{"formula": "K16LiV8Mn7Br48", "sg": "Fm-3m, #225", "xc": "ML-r²SCAN+rVV10", "lead of parallel spins over the best other order [meV per magnetic atom]": -5}
{"formula": "FeCo2Mg2", "sg": "I4/mmm, #139", "xc": "ML-DFT-r2SCAN", "lead of parallel spins over the best other order [meV per magnetic atom]": 9}